Machine-learning estimates, not calculations

C2/c BiVO4(110) on I-42d CuPN2(110) was studied in surrogate r2SCAN+rVV10, where its work of separation equals 0.76 J/m².

Within surrogate r2SCAN+rVV10, LaSb (100) on NbAu$_{2}$ (10$\bar{1}$0) is found to have a work of separation of 2.58 J/m².

P4/mmm TiAl(001) on Pm-3m TmTl(111) was studied in surrogate r2SCAN+rVV10, where its work of separation equals 2.83 J/m².

Cmcm CaTi2O4(010) on Pm-3m Ti3AlC(111) was studied in surrogate r2SCAN+rVV10, where its work of separation equals 3.79 J/m².

Within surrogate r2SCAN+rVV10, Mg (10$\bar{1}$1) on TaSi$_{2}$ (10$\bar{1}$1) is found to have a work of separation of 2.02 J/m².

Within surrogate r2SCAN+rVV10, I41/amd HfSiO4(100) on P3121 BaZnO2(10-10) is found to have a work of separation of 1.8 J/m².

Within surrogate r2SCAN+rVV10, Ta$_{2}$Si (211) on hexagonal Co (10$\bar{1}$1) is found to have a work of separation of 4.64 J/m².

Within surrogate r2SCAN+rVV10, CaBr$_{2}$ (010) on LaCuO$_{2}$ (11$\bar{2}$0) is found to have a work of separation of 0.62 J/m².

TaGe$_{2}$ (10$\bar{1}$1) on TaSi$_{2}$ (0001) was studied in surrogate r2SCAN+rVV10, where its work of separation equals 3.1 J/m².

Pm-3m YbPd(111) on Fm-3m Co(100) was studied in surrogate r2SCAN+rVV10, where its work of separation equals 2.69 J/m².

Within surrogate r2SCAN+rVV10, Al$_{3}$Sc (111) deposited on BeO (11$\bar{2}$0) (remark: this method failed a lab check: a work of adhesion's change between two substrates) is found to have a work of separation of 0.59 J/m².

Pbam Y4C5(100) on P-3m1 CaO2H2(0001) was studied in surrogate r2SCAN+rVV10 (remark: this method failed a lab check: work of separation), where its work of separation equals 0.97 J/m².

In (101) on HoAs (100) was studied in surrogate r2SCAN+rVV10, where its work of separation equals 0.91 J/m².

Within surrogate r2SCAN+rVV10, BeS (110) on LaNbO$_{4}$ (110) is found to have a work of separation of 0.85 J/m².

Within surrogate r2SCAN+rVV10, YB$_{4}$ (100) on Al (110) is found to have a work of separation of 2.49 J/m².

Within surrogate r2SCAN+rVV10, HfB$_{12}$ (110) on Zr (10$\bar{1}$0) is found to have a work of separation of 5.48 J/m².

Within surrogate r2SCAN+rVV10, TiTe$_{2}$ (0001) on TlI (001) (remark: this method failed a lab check: work of separation) is found to have a work of separation of 0.28 J/m².

Within surrogate r2SCAN+rVV10, Zr (0001) on Ni$_{3}$Si (111) is found to have a work of separation of 4.48 J/m².

tetragonal PbTiO$_{3}$ (100) on CaB$_{2}$O$_{4}$ (001) was studied in surrogate r2SCAN+rVV10, where its work of separation equals 1.22 J/m².

Ta$_{2}$Ni (211) on Al (100) was studied in surrogate r2SCAN+rVV10, where its work of separation equals 4.38 J/m².

WN (10$\bar{1}$0) on LaRu$_{2}$ (111) was studied in surrogate r2SCAN+rVV10, where its work of separation equals 2.34 J/m².

MgBr$_{2}$ (0001) on Ga$_{2}$Se$_{3}$ (010) was studied in surrogate r2SCAN+rVV10, where its work of separation equals 0.16 J/m².

V$_{3}$B$_{2}$ (110) on tetragonal BaTiO$_{3}$ (100) was studied in surrogate r2SCAN+rVV10 (remark: this method failed a lab check: work of separation), where its work of separation equals 3.27 J/m².

Within surrogate r2SCAN+rVV10, Pd$_{2}$Si (10$\bar{1}$0) on Nb$_{5}$Se$_{4}$ (110) is found to have a work of separation of 1.66 J/m².